AlMo2Nb (R-3m)
functional: ML-PBEsol with spin–orbit coupling
ρ(300 K): 29.2 μΩ·cm

Au2NaZn3 (Pmma)
functional: ML-DFT-r2SCAN
ρ(300 K): 15.5 μΩ·cm

Fe3Pd13Si2 (Pm-3m)
functional: ML-DFT-PBEsol
ρ(300 K): 28.6 μΩ·cm

AlGeNi6 (P-6m2)
functional: ML-DFT-PBEsol
ρ(300 K): 22.8 μΩ·cm

CuLu2Si4 (Cmcm)
functional: ML-DFT-r2SCAN
ρ(300 K): 27.7 μΩ·cm

Nb2W3Mo3 (Immm)
functional: ML-DFT-PBEsol
ρ(300 K): 4.9 μΩ·cm

Ni3Ta (I4/mmm)
functional: ML-DFT-PBEsol
ρ(300 K): 9.4 μΩ·cm

In5La6Sc (P2/m)
functional: ML-DFT-r2SCAN
ρ(300 K): 121 μΩ·cm

Ni3RhS6 (P21/m)
functional: ML-DFT-r2SCAN
ρ(300 K): 104 μΩ·cm

Al2CuPd5 (P4/mmm)
functional: ML-DFT-r2SCAN
ρ(300 K): 6.4 μΩ·cm

Ca3Co4Ge4 (I-43m)
functional: ML-DFT-r2SCAN
ρ(300 K): 87 μΩ·cm

Al7RuSc3 (P63/mmc)
functional: ML-DFT-r2SCAN
ρ(300 K): 41.3 μΩ·cm